Within ML-r²SCAN, a neutral Zn vacancy (V_{Zn}) in intermetallic Ni4CuZn2 (Immm, no. 71) (Zn-rich regime) is found to have a ΔE_f of 2.0 eV.
A neutral O vacancy in RaMoO4 (I41/a) (O-rich) was studied in ML-r²SCAN, where its ΔE_f equals 5.3 eV.
Within ML-r²SCAN, a neutral P vacancy in V5P3 (I4/mcm) (P-rich) is found to have a ΔE_f of 3.0 eV.
Within ML-r²SCAN, a neutral Al vacancy (V_{Al}) in Mn3Al2Si3 (manganese aluminum silicide) (P-1, no. 2) (Al-rich regime) is found to have a ΔE_f of 1.5 eV.